Output of a DFT surrogate for possibly hypothetical materials.

WTi2Gd6CaO17 (space group P312, no. 149) by ML-DD-r2SCANH with spin-orbit coupling -> E_g^dir − E_g (DD-r2SCANH) 0.03 eV
cesium peroxodisulfate (space group P2_1/c, no. 14) by ML-DD-r2SCANH with spin-orbit coupling -> E_g^dir − E_g (DD-r2SCANH) 0.02 eV
YNaSiS4 (space group P2_1, no. 4) by ML-DD-r2SCANH with spin-orbit coupling -> E_g^dir − E_g (DD-r2SCANH) 0.10 eV
Ga2MgTe4 (space group I-4, no. 82) by ML-DD-r2SCANH with spin-orbit coupling -> E_g^dir − E_g (DD-r2SCANH) 0.24 eV
AlZnAgS3 (space group C222_1, no. 20) by ML-DD-r2SCANH with spin-orbit coupling -> E_g^dir − E_g (DD-r2SCANH) 0.03 eV
C9H13NOS2 (space group P21/m) by ML-DD-r2SCANH with spin-orbit coupling -> E_g^dir − E_g (DD-r2SCANH) 0.04 eV
W2Al2Cu3MnO12 (space group Pn-3, no. 201) by ML-DD-r2SCANH with spin-orbit coupling -> E_g^dir − E_g (DD-r2SCANH) 0.04 eV
ZnLi2SiSe3S (space group P2_1, no. 4) by ML-DD-r2SCANH with spin-orbit coupling -> E_g^dir − E_g (DD-r2SCANH) 0.07 eV